Crystal; Symmetry; Case; Method; Tunnelling contribution as a percentage of thermal conductivity
ordered MgGeSb1.5As0.5; P-1, no. 2; 300 K; ML-DFT-r2SCAN; 1.0
Cu2MgSiSe3Te; Cm, no. 8; 300 K; ML-DFT-r2SCAN; 2.2
Tb2HfO5; Pnma, no. 62; 300 K; ML-DFT-r2SCAN; 7.7
MnCrGeF6; Cc, no. 9; 300 K; ML-r2SCAN+U; 33.6
V2Mn3O8; P63mc; at 300 K; ML-r2SCAN+U; 13.4
TiGeSe2S2; R3, no. 146; 300 K; ML-r2SCAN+rVV10; 1.3
AlV2CrWS8; P-1, no. 2; 300 K; ML-DFT-r2SCAN; 3.2
SrMoNpO6; P-31c, no. 163; 300 K; ML-r2SCAN+U; 10.4
cupric selenate; C2/c, no. 15; 300 K; ML-DFT-r2SCAN; 6.2
NaPuWO4(SeO4); I-4, no. 82; 300 K; ML-DFT-r2SCAN; 16.1
KPrO2; P-43n, no. 218; 300 K; ML-DFT-r2SCAN; 3.6
CuHfTiO5; P212121, no. 19; 300 K; ML-DFT-r2SCAN; 17.9
HgSe2; C2/c, no. 15; 300 K; ML-r2SCAN+rVV10; 9.4
BaMg6Si2As2; R-3m; at 300 K; ML-r2SCAN+rVV10; 4.0
Np3Pa3Mn4Fe2O24; Cc; at 300 K; ML-r2SCAN+U; 19.3
Au2CdSiTe3S; Cm, no. 8; 300 K; ML-r2SCAN+rVV10; 16.6